Values estimated by a neural network for materials that may not exist.

interface between Bi(0001) and ZnF2(110) (rutile type) by ML-r²SCAN+rVV10 (remark: this method failed a lab check) => ideal work of separation 0.34 J/m2